Output of a DFT surrogate for known or invented materials:

- NiAl (110)/BaWO₄ (001) (scheelite type) interface: ML-r²SCAN+rVV10 with HSE06 band edges Schottky barrier height for electrons 1.81 eV
- Al(001) on LaAlO3(10−10) (rhombohedral perovskite structure): ML-r²SCAN+rVV10 (remark: this method failed a lab check) reversible work per unit area to separate the interface into two free surfaces 1.07 J/m²
- amorphous Sb₄₆Se₄₁S₁₃: ML-r²SCAN+rVV10 (remark: a learned potential made the glass) density ρ 5.10 g cm⁻³
- Tm3B5O12 (Pmna), interstitial Tm: ML-HSE06 hybrid DFT (remark: further charges may be stable; 4f levels left out) (+1/0) level relative to the valence band maximum 6.08 eV
- PbSnO₃/CaZrO₃ grown on SrSnO₃(001): an ML model of a dielectric-dependent hybrid with spin–orbit coupling (remark: this method failed a lab check) CBO (CaZrO₃ − PbSnO₃) 2.13 eV
- hexagonal Cr₂AlC (0001) on cubic ZnSe (110): ML-r²SCAN+rVV10 with HSE06 band edges (remark: this method failed a lab check) Schottky barrier height for electrons 0.27 eV
- InOCl (indium oxychloride) (P4/nmm), (103) slab, from the bulk band edges: ML-r2SCAN meta-GGA E_vac − E_VBM 7.97 eV
- cubic Nb₃Pt (100) with a cubic KCl (100) overlayer: ML-r²SCAN+rVV10 (remark: this method failed a lab check) work per unit area to separate the interface into two free surfaces 0.78 J/m²
- amorphous (SrO)₀.₈₆₂(SiO₂)₀.₁₁₃(La₂O₃)₀.₀₂₆: an ML model of a learned potential density ρ 4.27 g cm⁻³
- Ba₄Sr₄InGaP (Cm): ML-r2SCAN meta-GGA predicted energy band gap 0.00 eV
- KScSeS (R3m), N_S center: ML-HSE06 hybrid DFT (remark: further charges may be stable) (0/-1) level relative to the valence band maximum 0.23 eV
- cubic VN (100) on cubic CaO (100): ML-r²SCAN+rVV10 with HSE06 band edges (remark: this method failed a lab check) Schottky barrier height for electrons 2.34 eV
- amorphous Zr₀.₅₅La₀.₄₅O₁.₂₄₇N₀.₃₅₂: ML-r²SCAN+rVV10 (remark: a learned potential made the glass) formation energy E_f -3.23 eV atom⁻¹
- KTaₓNb₁₋ₓO₃ (x = 0.25)/PbSnO₃ grown on SrHfO₃(001): an ML model of a dielectric-dependent hybrid with spin–orbit coupling (remark: this method failed a lab check) CBO (PbSnO₃ − KTa₀.₂₅Nb₀.₇₅O₃) 0.46 eV
- single-layer GaTe/Bi (0001) interface: ML-r²SCAN+rVV10 unrelaxed work of separation W_sep 0.23 J/m²
- rhombohedral LiCoO₂ (0001)/orthorhombic K₂PtS₂ (001) heterojunction, fit 3: ML-r²SCAN+rVV10 with HSE06 band edges VBO (LiCoO₂ − K₂PtS₂) -1.07 eV